Neural-network predictions for known or invented materials (not simulated directly)

ZnCa6As2P6Br6 (Pmn21) | ML-r2SCAN meta-GGA | hole effective mass mh*: 1.48 m0
single-layer ZrSe3/In (101) interface | ML-r2SCAN+rVV10 with HSE06 band edges (remark: this method failed a lab check) | Schottky barrier Φn: 0.36 eV